- HfNbPd (space group P4/nmm): ML-r²SCAN reflectance (λ = 550 nm) 53.4 %
- ScAl3(111) [Pm-3m] on top of PtHg(110) [P4/mmm]: ML-r2SCAN+rVV10 contact potential difference Φ(ScAl3) − Φ(PtHg) -0.39 eV
- monoclinic MoSrCd2O6 (space group C2/m): ML-r2SCAN shifted to the HSE06 gap birefringence value (Δn) at λ = 589 nm 0.075
- orthorhombic ordered Sr0.5Ca0.5Cr (space group Pnma): ML-r²SCAN Im ε_inter at ħω = 1.5 eV 16.3